Estimates, from a fitted model

Columns: ML-estimated fundamental gap [electron-volts]; ML-estimated thermal conductivity [W m⁻¹ K⁻¹]
Fe0.8Ga1.2O3 | 2.4 7.9
Mg0.75Ni0.25O | 4.4 19.3
GdFSe2O8 | 5.0 1.92
Cs4SnI6 | 3.1 0.315
Bi2Se1.17Te1.83 | 0.25 1.04
K2Cu2Ge4O11 | 3.0 3.66
Na2SrTa2O7 | 3.8 2.01
SrLiBiS3 | 1.4 0.77
tetragonal Rb1.56Ni1.74Ti6.26O16 [I4/m, no. 87] | 2.4 1.96
AgGdSiSe4 | 2.2 0.70
Bi7.2Sb0.8Te9 | 0.20 0.76
tetragonal Rb2PdBr4 (rubidium tetrabromopalladate) [P4/mmm, no. 123] | 1.8 0.94
Na0.08Li0.92InO2 | 4.1 4.46
BAsS4 | 2.7 4.45
CaCu2SiTe4 | 1.3 1.21
K2Ga6FeCuS12 | 2.2 1.44
Sb2Se2.3S0.7 | 1.2 0.87
Sr2Lu4H2O9 | 5.1 2.13
tetragonal Tl4Pb0.85Al0.15Te3 [I4/mcm, no. 140] | 0.35 0.414
RbBa3Er7HgS15 | 2.5 0.95
Cs0.9K0.1SbS2O8 | 4.6 1.32
LiCdAs [F-43m] | 0.62 4.55
Sr5SeTe4 [P3m1] | 3.4 3.52
KFe(MoO4)2 | 2.2 2.67